Calculated results with some random noise added

compound & symmetry & system & method & remark & result \\
\hline
4H-SiC & - & Si_C-C_i associate & approximate HSE06 & Si_C–C_i(+4) has rearranged away from the named sites; Si_C–C_i(+4) may not be converged & binding energy (positive = bound) for (Si_C–C_i)^{4+} formed from Si_C^{+} + C_i^{2+} + h⁺ 5.4 eV \\
wurtzite ZnO & P63mc & Li on Zn's site next to a vacancy of Zn & approximate HSE06 & Li_Zn probably holds its hole too weakly here & binding energy (positive = bound) for (Li_Zn–v_Zn)^{3-} formed from Li_Zn^{-} + v_Zn^{2-} -1 eV \\
m-HfO2 & - & S_O-Sr_Hf associate & approximate HSE06 & the host may rearrange around Sr_Hf(0) & binding energy (positive = bound) for neutral defects 3.45 eV \\
monoclinic ZrO2 & - & Ga_Zr-Sr_Zr associate & approximate HSE06 & the host may rearrange around Ga_Zr–Sr_Zr(0); the host may rearrange around Sr_Zr(0) & binding energy (positive = bound) for neutral defects 0.87 eV \\
monoclinic ordered Hf0.5Zr0.5O2 & #7 & La_Hf-Si_Hf associate, chemically ordered alloy & approximate HSE06 & the host may rearrange around La_Hf–Si_Hf(+1) & binding energy (positive = bound) for (La_Hf–Si_Hf)^{+} formed from La_Hf^{0} + Si_Hf^{+} 0.23 eV \\
wurtzite AlN & P63mc & Li on Al's site next to Mg on Al's site & approximate HSE06 & - & donor level (+/0) above E_v 0.63 eV \\
bulk 2H-MoS2 & - & interstitial Zr (Zr_i) diffusion, q=0 & approximate r²SCAN & In r2SCAN a form with the displaced host atom further from the guest, or the host further rearranged, lies up to 0.3 eV below the lowest compact form & barrier to migration along the (0 0 1) plane 1.56 eV \\
cubic GaAs & - & C_As-H_i associate & approximate HSE06 & - & binding energy (positive = bound) for neutral defects 3.18 eV \\
cubic Y2O3 & - & Ge_Y-Si_Y associate & approximate HSE06 & the host may rearrange around Ge_Y–Si_Y(+4) & binding energy (positive = bound) for (Ge_Y–Si_Y)^{4+} formed from Ge_Y^{+} + Si_Y^{2+} + h⁺ 0.77 eV \\
β-Ga2O3 & - & Be_Ga-S_O associate & approximate HSE06 & - & transition level (3+/+) above E_v 1.97 eV \\
low quartz (SiO2) & - & v_O-v_Si associate & approximate HSE06 & v_O–v_Si(-2) may not be converged & double acceptor level (-/2-) below E_c 3.57 eV \\
zinc-blende GaSb & - & Si_Sb-v_Sb associate & approximate HSE06 & Si_Sb–v_Sb can rearrange into a lower defect & transition level (2+/0) above E_v 0.46 eV \\
alpha-Al2O3 & R-3c & C on O's site next to Ge on Al's site & approximate HSE06 & C_O–Ge_Al(+7) can rearrange into a lower defect; C_O–Ge_Al(+7) is lower with its parts further apart; C_O–Ge_Al(+7) may not be converged; the host may rearrange around C_O–Ge_Al(+7); C_O(+6) may not be converged & binding energy (positive = bound) for Fermi level at the valence band maximum -3.27 eV \\
cubic Sc2O3 & Ia-3 & Al on Sc's site next to Al on Sc's site & approximate HSE06 & - & binding energy (positive = bound) for Fermi level in the middle of the gap -0.21 eV \\
beta-Si3N4 & - & P_Si-v_Si associate & approximate HSE06 & the host may rearrange around P_Si–v_Si(0); P_Si–v_Si can rearrange into a lower defect; v_Si can rearrange into a lower defect & binding energy (positive = bound) for (P_Si–v_Si)^{0} formed from P_Si^{+} + v_Si^{-} 1.39 eV \\
zinc-blende Si0.5Ge0.5 & #216 & v_Si-H_i associate, chemically ordered alloy & approximate HSE06 & - & acceptor level (0/-) above E_v 1.22 eV \\